compound, theory, remark, result
amorphous Ge19Si18S63, ML-r2SCAN+D3, a learned potential made the glass, estimated band gap excluding tail states 2.5 eV
melt-quenched amorphous 70.1SiO2–22.1La2O3–7.8Ta2O5 (mol%), ML-HSE, a learned potential made the glass, estimated Eg including tail states 5.5 eV
amorphous Si90Sc10 oxide, ML-HSE, a learned potential made the glass, estimated Eg including tail states 6.1 eV
melt-quenched amorphous Ge16As4Se32S48, ML-HSE, a learned potential made the glass, estimated band gap excluding tail states 2.8 eV
melt-quenched amorphous 97.4SiO2–2.6Sc2O3 (mol%), ML-HSE, a learned potential made the glass, estimated Eg including tail states 6.3 eV
melt-quenched amorphous Si12Te88, ML-HSE, a learned potential made the glass, estimated band gap excluding tail states 1.3 eV
melt-quenched amorphous 68.4SiO2–29.6SrO–2Al2O3 (mol%), ML-r²SCAN, a learned potential made the glass, estimated Eg including tail states 4.3 eV
amorphous Si39V39Mg22 oxynitride with 7% N, ML-r²SCAN, a learned potential made the glass, estimated Eg including tail states 2.5 eV